Surrogate-model predictions for known or invented materials (not simulated directly):

Task: estimate the ML-r²SCAN result for AgSi3 on an a-HfO2 substrate (remark: a learned potential made the glass).
Answer: unrelaxed work of separation 1.85 J/m²

Task: estimate the ML-r²SCAN result for W3Ta on an a-HfO2 substrate, interfacial oxygen 2 nm⁻² (remark: a learned potential made the glass).
Answer: unrelaxed work of separation 3.30 J/m²

Task: estimate the ML-r²SCAN result for Ni3Sb on an a-HfO2 substrate (remark: a learned potential made the glass).
Answer: unrelaxed work of separation 0.59 J/m²

Task: estimate the ML-r²SCAN result for W3V on an a-Al2O3 substrate, interfacial oxygen 2 nm⁻² (remark: a learned potential made the glass).
Answer: unrelaxed work of separation 2.28 J/m²

Task: estimate the ML-r²SCAN result for crystalline Ta3WC4 on an a-HfO2 substrate, interfacial oxygen 7 nm⁻² (remark: a learned potential made the glass).
Answer: unrelaxed work of separation 2.58 J/m²

Q: What does ML-r²SCAN give for NiPt on an a-ZrO2 substrate, interfacial oxygen 2 nm⁻² (remark: a learned potential made the glass)?
A: The unrelaxed work of separation is 2.21 J/m².

Task: estimate the ML-r²SCAN result for Lu3Pb on an a-SiO2 substrate (remark: a learned potential made the glass).
Answer: unrelaxed work of separation 2.08 J/m²

Task: estimate the ML-r²SCAN result for CoIn on an a-HfSiO4 substrate, interfacial oxygen 2 nm⁻² (remark: a learned potential made the glass).
Answer: unrelaxed work of separation 0.82 J/m²

Task: estimate the ML-r²SCAN result for crystalline TiWN2 on an a-HfO2 substrate, interfacial oxygen 4.5 nm⁻² (remark: a learned potential made the glass).
Answer: unrelaxed work of separation 4.66 J/m²

Task: estimate the ML-r²SCAN result for SiRe on an a-SiO2 substrate (remark: a learned potential made the glass).
Answer: unrelaxed work of separation 0.51 J/m²

Q: What does ML-r²SCAN give for CdPb on an a-ZrO2 substrate, interfacial oxygen 4.5 nm⁻² (remark: a learned potential made the glass)?
A: The unrelaxed work of separation is 2.67 J/m².

Q: What does ML-r²SCAN give for crystalline PdRu on an a-HfO2 substrate (remark: a learned potential made the glass)?
A: The unrelaxed work of separation is 1.39 J/m².